Values estimated by a neural network for real and hypothetical materials (not simulated directly)

ML-r2SCAN+rVV10 run on Fm-3m Ag(100) on Fm-3m SnTe(100), fit 4 finished: minimum interfacial distance = 2.83 Å
ML-r2SCAN+rVV10 run on α-Pt2Si(100) on a monoclinic niobium diarsenide (001) substrate finished: minimum interfacial distance = 2.52 Å
ML-r2SCAN+rVV10 run on cubic strontium oxide (100) on a tetragonal RuIn3(001) substrate, lattice match 3 finished: minimum interfacial distance = 2.20 Å
ML-r2SCAN+rVV10 run on fcc platinum(110) on a tantalum nitride (10-10) [P-62m] substrate, lattice match 4 finished: minimum interfacial distance = 2.13 Å
ML-r2SCAN+rVV10 run on R-3m PtCoO2(0001) on Pnma YF3(010) finished: minimum interfacial distance = 2.10 Å
ML-r2SCAN+rVV10 run on cubic lithium sulfide (110) on an orthorhombic calcium zirconate (100) substrate finished: minimum interfacial distance = 1.87 Å
ML-r2SCAN+rVV10 run on cubic lead selenide (100) on a pyrite-type copper disulfide (100) substrate finished: minimum interfacial distance = 3.07 Å
ML-r2SCAN+rVV10 run on kesterite Cu2ZnGeTe4(001) on a tetragonal digallium pentatelluride (121) substrate finished: minimum interfacial distance = 2.49 Å
ML-r2SCAN+rVV10 run on cubic copper niobium sulfide (110) on a trigonal calcium magnesium nitride (10-11) substrate finished: minimum interfacial distance = 1.86 Å
ML-r2SCAN+rVV10 run on tetragonal tetrapalladium sulfide (100) on a trigonal magnesium chloride (0001) substrate, lattice match 2 finished: minimum interfacial distance = 2.61 Å
ML-r2SCAN+rVV10 run on hexagonal magnesium(0001) on an orthorhombic FeAl6(001) substrate finished: minimum interfacial distance = 2.64 Å
ML-r2SCAN+rVV10 run on hexagonal tungsten mononitride (10-12) on a β-YSF(0001) substrate finished: minimum interfacial distance = 2.01 Å
ML-r2SCAN+rVV10 run on bcc sodium(100) on a cubic barium stannate (110) substrate, lattice match 2 finished: minimum interfacial distance = 2.20 Å
ML-r2SCAN+rVV10 run on fcc gold(110) on a wurtzite-derived Zn2PN3(100) substrate finished: minimum interfacial distance = 2.29 Å
ML-r2SCAN+rVV10 run on bcc niobium(110) on a monoclinic dicopper tin trisulfide (010) substrate finished: minimum interfacial distance = 2.44 Å
ML-r2SCAN+rVV10 run on Pm-3m FeNi3(110) on Fm-3m PtSn2(110), fit 4 finished: minimum interfacial distance = 2.52 Å
ML-r2SCAN+rVV10 run on monoclinic molybdenum dioxide (10-1) on a tetragonal magnesium fluoride (100) substrate finished: minimum interfacial distance = 1.98 Å
ML-r2SCAN+rVV10 run on tetragonal Rb2CaH4(001) on a triclinic In4Sn3O12(001) substrate finished: minimum interfacial distance = 1.85 Å
ML-r2SCAN+rVV10 run on orthorhombic scandium aluminate (100) on a cubic indium arsenide (110) substrate finished: minimum interfacial distance = 2.19 Å
ML-r2SCAN+rVV10 run on P-6m2 MoP(10-10) on F-43m BAs(100) finished: minimum interfacial distance = 1.94 Å
ML-r2SCAN+rVV10 run on P-6m2 ZrTe(10-11) on Fm-3m K2O(111) finished: minimum interfacial distance = 2.16 Å
ML-r2SCAN+rVV10 run on P63mc ZnO(11-20) on P63/mmc WSe2(0001) finished: minimum interfacial distance = 2.97 Å
ML-r2SCAN+rVV10 run on orthorhombic disilicon dinitride oxide (010) on a cubic zinc selenide (110) substrate finished: minimum interfacial distance = 1.94 Å
ML-r2SCAN+rVV10 run on P42/mnm FeGa3(001) on P-3m1 CaCd2Sb2(0001) finished: minimum interfacial distance = 2.59 Å
ML-r2SCAN+rVV10 run on cubic gallium arsenide (110) on a rhombohedral antimony telluride (0001) substrate finished: minimum interfacial distance = 3.41 Å
ML-r2SCAN+rVV10 run on orthorhombic titanium monosilicide (110) on a tetragonal V3B2(100) substrate finished: minimum interfacial distance = 2.07 Å
ML-r2SCAN+rVV10 run on hexagonal cobalt(10-10) on a trigonal magnesium chloride (0001) substrate finished: minimum interfacial distance = 2.74 Å
ML-r2SCAN+rVV10 run on tetragonal lithium cyanamide (101) on a cubic ZrIr3(111) substrate finished: minimum interfacial distance = 2.15 Å
ML-r2SCAN+rVV10 run on Im-3m Ta(110) on R-3c Ga2O3(01-12) finished: minimum interfacial distance = 2.05 Å
ML-r2SCAN+rVV10 run on cubic lead selenide (100) on a tetragonal bismuth oxybromide (001) substrate finished: minimum interfacial distance = 3.52 Å
ML-r2SCAN+rVV10 run on orthorhombic Sr3Sn2O7(100) on a monoclinic strontium metaniobate (011) substrate, lattice match 2 finished: minimum interfacial distance = 2.03 Å
ML-r2SCAN+rVV10 run on cubic SiGe(110) on a cubic zinc aluminate (100) substrate, lattice match 2 finished: minimum interfacial distance = 1.66 Å